Machine-learning estimates, not calculations

We ran surrogate r²SCAN+rVV10 on BaCO3(100) with a NiAl(111) overlayer (remark: this method failed a lab check: work of separation) and found that its work of separation W_sep is 0.8 J/m^2. We ran surrogate r²SCAN+rVV10 on Zr3AlN(010) with a DyH2(111) overlayer and found that its work of separation W_sep is 2 J/m^2. When rhombohedral CuAlO2(01-12) with a SrBi2O4(100) overlayer is calculated with surrogate r²SCAN+rVV10, the work of separation W_sep is 0.6 J/m^2. We ran surrogate r²SCAN+rVV10 on Pd(100) with a Co2Si(100) overlayer and found that its work of separation W_sep is 4.3 J/m^2. When SrGd2O4(100) with a Ca(111) overlayer is calculated with surrogate r²SCAN+rVV10 (remark: this method failed a lab check: work of separation), the work of separation W_sep is 1.3 J/m^2. When InP(111)A with a Hf5Ge3(0001) overlayer is calculated with surrogate r²SCAN+rVV10 (remark: this method failed a lab check: work of separation), the work of separation W_sep is 2.6 J/m^2. We ran surrogate r²SCAN+rVV10 on Ti2GaN(10-11) with an ErMg(111) overlayer and found that its work of separation W_sep is 2.7 J/m^2. When Fm-3m LaBi(100) on Pm-3m TiRe(100) is calculated with surrogate r²SCAN+rVV10, the work of separation W_sep is 2.3 J/m^2. When Ca2Ge(011) with a LiTa3O8(110) overlayer is calculated with surrogate r²SCAN+rVV10, the work of separation W_sep is 1.2 J/m^2. When P6222 TaGe2(10-10) on Pnma Ca2SiO4(110) is calculated with surrogate r²SCAN+rVV10 (remark: this method failed a lab check: work of separation), the work of separation W_sep is 1.1 J/m^2. When Fm-3m Ag(110) on Fm-3m VH2(110) is calculated with surrogate r²SCAN+rVV10, the work of separation W_sep is 2.2 J/m^2. When Cu6Sn5(100) with a CuAu3(110) overlayer is calculated with surrogate r²SCAN+rVV10, the work of separation W_sep is 2.5 J/m^2.